Calculated results with some random noise added

approximate hybrid DFT (HSE06) run on alpha-Al2O3 [R-3c], N on O's site next to a vacancy of Al (remark: N_O–v_Al can rearrange into a lower defect) finished: (0/1-) CTL below the CBM = 5.68 eV